A fitted model's guesses for materials that may not exist (not first-principles results)

Calculations on Cs3Rb3Ba2CaS9 [P2/m] with ML-r2SCAN+rVV10 yield a formation energy per atom of -1.48 eV atom⁻¹.
With ML-HSE06, we obtain for Ba2YGa3HfSi2O14 [C2] a formation energy per atom of -2.88 eV atom⁻¹.
Calculations on orthorhombic Y$_2$Sr$_2$Se$_5$ [Cmc2$_1$, orthorhombic] with ML-r2SCAN yield a formation energy per atom of -2.26 eV atom⁻¹.
Calculations on trigonal Pb$_3$Mg$_2$Na$_4$N$_6$ [P$\bar{3}$, trigonal] with ML-r2SCAN yield a formation energy per atom of -0.13 eV atom⁻¹.
Calculations on cubic Ru$_7$Ti$_4$Ge$_6$ [Im$\bar{3}$m, cubic] with ML-r2SCAN yield a formation energy per atom of -0.53 eV atom⁻¹.
Calculations on hexagonal W$_2$Sc$_6$S [P6/mmm, hexagonal] with ML-PBEsol yield a formation energy per atom of -0.33 eV atom⁻¹.
Calculations on trigonal GeSe$_3$S [P3$_1$, trigonal] with ML-r2SCAN+rVV10 yield a formation energy per atom of -0.15 eV atom⁻¹.
Calculations on orthorhombic Sn$_2$YO$_5$Cl [Pnma, orthorhombic] with ML-HSE06 yield a formation energy per atom of -2.18 eV atom⁻¹.
With ML-r2SCAN, we obtain for MnWO4 [Cm] a formation energy per atom of -2.20 eV atom⁻¹.
Calculations on triclinic Ta$_7$AuIn$_8$O$_{32}$ [P1, triclinic] with ML-r2SCAN yield a formation energy per atom of -2.35 eV atom⁻¹.
Calculations on orthorhombic AgY$_2$Si$_2$ [Ibam, orthorhombic] with ML-r2SCAN yield a formation energy per atom of -0.64 eV atom⁻¹.
Calculations on rhombohedral YSrBa$_2$S$_6$ [R$\bar{3}$, rhombohedral] with ML-r2SCAN yield a formation energy per atom of -1.98 eV atom⁻¹.
Calculations on orthorhombic Au$_9$Sn$_6$Ga$_2$Mg$_3$Ca$_2$ [Cmm2, orthorhombic] with ML-r2SCAN yield a formation energy per atom of -0.45 eV atom⁻¹.
Calculations on Hf3Sc4Sb4 [Immm] with ML-r2SCAN yield a formation energy per atom of -0.72 eV atom⁻¹.
Calculations on rhombohedral NbV$_6$O$_{12}$ [R$\bar{3}$, rhombohedral] with ML-r2SCAN yield a formation energy per atom of -2.69 eV atom⁻¹.
Calculations on hexagonal Tl$_3$Lu$_5$ [P6$_3$/mcm, hexagonal] with ML-r2SCAN yield a formation energy per atom of -0.36 eV atom⁻¹.
With ML-r2SCAN, we obtain for beta-Al$_9$Mn$_3$Si a formation energy per atom of -0.20 eV atom⁻¹.
With ML-r2SCAN+rVV10, we obtain for cubic Pb$_8$AgCs$_7$ [Pa$\bar{3}$, cubic] a formation energy per atom of -0.33 eV atom⁻¹.
Calculations on Ba2NaSn2Ge2 [Cmcm] with ML-r2SCAN yield a formation energy per atom of -0.54 eV atom⁻¹.
With ML-PBEsol, we obtain for orthorhombic Co$_6$Ta$_4$N$_9$ [Amm2, orthorhombic] a formation energy per atom of -0.58 eV atom⁻¹.
Calculations on hexagonal Bi$_3$Tl$_3$Au$_2$Ni [P$\bar{6}$2m, hexagonal] with ML-r2SCAN yield a formation energy per atom of 0.01 eV atom⁻¹.
Calculations on tetragonal W$_2$OsMn$_3$O$_{12}$ [P4/mmm, tetragonal] with ML-r2SCAN+U yield a formation energy per atom of -1.94 eV atom⁻¹.
Calculations on tetragonal PtNbHf$_2$ [P4/mmm, tetragonal] with ML-r2SCAN yield a formation energy per atom of -0.56 eV atom⁻¹.
Calculations on Y3U2C5 [P4] with ML-r2SCAN yield a formation energy per atom of -0.42 eV atom⁻¹.